formula, functional, remark, W_sep [J m⁻²]
TiAl-terminated Ti3AlN (001) with a Zn (0001) overlayer, ML-r²SCAN+rVV10, this method failed a lab check, 2.27